ML estimates (not calculations)

When Cd₂Si₂AsP₃ in C2 is calculated with ML-HSE, the high-frequency relative permittivity is 9.4.
We ran ML-r2SCAN+rVV10 with HSE06 band edges on the point defect In_Pb in PbSe in Fm3̄m (remark: further charges may be stable) and found that its (0/−) charge transition level above the VBM is 0.22 eV.